Estimates, from a fitted model

# ML-estimated formation enthalpy [eV/atom]; ML-estimated room-temperature thermal conductivity [W/mK]
TlSn2Cl5: -1.13, 0.51
TaMnSi<sub>4</sub>: -0.38, 21
Y<sub>4</sub>Si<sub>23</sub>Rh<sub>6</sub>: -0.58, 14
GaTi<sub>4</sub>S<sub>8</sub>: -1.43, 1.5
Cs<sub>3</sub>WNO<sub>3</sub>: -1.78, 0.77
CuNiS<sub>2</sub>: -0.40, 7.4
CaCu(SnO3)2: -2.03, 4.3
WNi<sub>8</sub>: -0.05, 27
CrBr<sub>5</sub>: -0.66, 0.9
Sr<sub>2</sub>As: -1.04, 1.5
VNO [I-42d, no. 122]: -1.53, 9
LaAl<sub>0.1</sub>Ni<sub>4.9</sub>: -0.27, 33
La<sub>2</sub>Si<sub>3</sub>: -0.77, 9
NiBe5: -0.23, 80
Pr2Tl3F9: -3.20, 1.0
Sn<sub>3</sub>B<sub>5</sub>: 0.07, 31
Au<sub>2</sub>TiAl: -0.50, 14
Cs<sub>4</sub>CdCl<sub>6</sub>: -2.08, 0.46
Ir<sub>6</sub>Pd<sub>2</sub>O<sub>11</sub>: -0.76, 13
Ni<sub>3</sub>O<sub>4</sub>: -1.12, 10
Pd<sub>5</sub>Si<sub>3</sub>: -0.65, 21
TiSn<sub>3</sub>: -0.27, 18
CaHfAs<sub>3</sub>: -0.97, 4.7
Ca3P14: -0.54, 3.3